Estimates, from a fitted model

# ML-estimated band-gap energy [eV]; ML-estimated incompressibility [GPa]; ML-estimated electronic dielectric constant; ML-estimated formation enthalpy [eV per atom]
K₂Al₃CuS₆ is 3.22 36.2 3.90 -1.4
Zn₂CuCl₆ is 3.27 19.7 3.02 -1.2
RbPO2N2Na4 is 3.22 46.3 2.83 -1.3
AgCPO is 2.97 18.8 4.27 -0.38
Ba₂MgSO₆ (Fm3̄m, #225) is 5.27 119 3.34 -2.7
BaMn₂Se₃ is 2.08 42.2 6.2 -1.4
Ga₀.₀₈In₀.₉₂P is 1.46 69 9.3 -0.36
Ba₂Ag₂S₂CoO₂ (I4/mmm, #139) is 1.71 65 6.1 -1.5
AlCdAsS is 2.23 70 6.7 -0.73
Sb₃O₄Cl is 3.12 29.6 4.67 -1.4
Hg0.1Ag0.9I is 2.04 23.3 5.4 -0.31
Ba₂Cu(IO)₂ is 1.91 34.8 4.58 -2.1
CrPb₃S₇ is 1.02 34.4 9.2 -0.47
TmV₂BO₈ is 3.34 130 3.96 -2.8
Pb₀.₉Ba₀.₁F₂ is 5.54 56 3.15 -2.5
Zn4.81GaSn0.19O7 is 3.09 150 3.63 -1.9